// V0.24Pt0.76: ML-estimated Debye temperature Θ_D is 328 K
// W5SiP2: ML-estimated elastic constant C33 is 585 gigapascals
// Bi2Te2.99Se0.01: ML-estimated fundamental band gap is 0.37 eV
// rubidium thulium fluoride (Rb3TmF6) (I4/mmm): ML-estimated elastic constant C11 is 68 GPa
// Cs6FeSe4: ML-estimated room-temperature thermal conductivity is 0.66 W/(m K)
// Th3P4-type Gd3S4: ML-estimated lattice parameter is 8.1 angstroms
// sodium iron cobalt oxide (Na0.98Fe0.4Co0.6O2) (R-3m): ML-estimated α_L is 7.3 ppm/°C
// Cd4.75Hg0.25SeTe4: ML-estimated fundamental band gap is 1.33 eV
// Pr3Eu4I7O5: ML-estimated heat of formation is -2.95 eV/atom
// BaBi2CuO5 [P4/mbm]: ML-estimated lattice constant c is 6.77 ångströms
// Bi2Sn2SeN4 [R-3m]: ML-estimated high-frequency dielectric constant is 11.9
// GeIn2Se4: ML-estimated fundamental band gap is 1.38 eV